ML estimates for real and hypothetical materials (not calculations):

[ML-r2SCAN with spin–orbit coupling] KRbLa2F8 (Cm): r2SCAN-calculated gap including spin-orbit effects = 7.20 eV
[ML-r2SCAN with spin–orbit coupling] FeSm2F4 (P21/m) (remark: 4f levels left out): r2SCAN-calculated gap including spin-orbit effects = 0.81 eV